crystal, method, remark, electron barrier [eV]
film of hexagonal Co (0001) on orthorhombic Gd3GaO6 (110), ML-r2SCAN+rVV10 with HSE06 band edges, this method failed a lab check; 4f levels left out, 2.12
P63/mmc Ti(0001) on I4/mmm Ca4As2O(001), ML-r2SCAN+rVV10 with HSE06 band edges, this method failed a lab check, -0.04